ML estimates

We ran ML-r²SCAN+rVV10 on Sr12Ca6Zn3Si2SN4 (space group P1) and found that its Drude plasma frequency is 1.20 eV. We ran ML-r2SCAN meta-GGA on Sc5CoMg4 (space group P-3m1) and found that its Drude plasma frequency is 2.83 eV.